Compound  Symmetry  Case  Functional  Remark  Ionization potential [eV]
LiNa3O7P2  C222_1, no. 20  (010) slab  ML-r2SCAN meta-GGA  -  5.55
AgS2Tb  Fd-3m, no. 227  (100) slab  ML-r2SCAN meta-GGA  4f levels left out  5.10
CdO3  Aea2, no. 41  (100) slab  ML-r2SCAN meta-GGA  -  5.34
CuRe3Se4  C2/m, no. 12  (100) slab  ML-r2SCAN+rVV10  -  5.03
Li2TeO3  C2/c  (10-1) surface  ML-r2SCAN meta-GGA  -  5.96
CaB2C2  Pnnm  (100) surface  ML-r2SCAN+rVV10  -  1.93
K2O3Sn2  I2_13, no. 199  (100) slab  ML-r2SCAN meta-GGA  -  3.08
BaIn2Se4  Cccm, no. 66  (011) slab  ML-r2SCAN meta-GGA  -  6.17
Ce3Cu3Sb4  I-43d  (110) surface  ML-r2SCAN meta-GGA  -  4.09
CuFSrTe  P4/nmm, no. 129  (101) slab  ML-r2SCAN meta-GGA  -  3.40
AlAsB2P3Tc  P4mm, no. 99  (102) slab  ML-r2SCAN meta-GGA  -  4.97
AsNbO4  Pnna, no. 52  (010) slab  ML-r2SCAN meta-GGA  -  6.81
CuMg32V7O40  P4/m  (130) surface  ML-r2SCAN meta-GGA  -  2.15
OSrTeZn  R3m, no. 160  (11-20) slab  ML-r2SCAN meta-GGA  -  4.63
Cu4O4Sn  Immm, no. 71  (121) slab  ML-r2SCAN meta-GGA  -  5.11
O17V2W4  P2/m, no. 10  (11-1) slab  ML-r2SCAN meta-GGA  -  8.35